Estimates, from a fitted model

For each compound: ML-estimated band gap [eV]; ML-estimated volume modulus [gigapascals]; ML-estimated volume per atom [Å³]; ML-estimated Debye temperature θ_D [K]; ML-estimated enthalpy of formation [eV/at.]
NaNdS3 2.36 40 23.5 260 -1.6
SrTeIrO6 1.12 100 13.98 340 -1.7
Cs3NaHoCdCl9 5.76 24 30.2 190 -2.3
Ama2 TlCu2SrSe4 1.19 42 24.6 200 -0.70
P21 Cd3Sb10Se3 0.68 36 28.8 170 -0.20
Eu3Bi3.95As0.05S9 1.10 48 26.0 210 -1.2
RbAsS2 2.41 14 29.3 160 -0.74
Ag0.95Na0.05GaO2 2.81 160 12.35 360 -1.5